Machine-learning estimates, not calculations

zinc-blende CdTe, Ca on the Cd site paired with interstitial Cu / estimated HSE06 / binding energy of the complex formed via Ca_Cd(0) + Cu_i(+1) → Ca_Cd–Cu_i(+1): 0.12 eV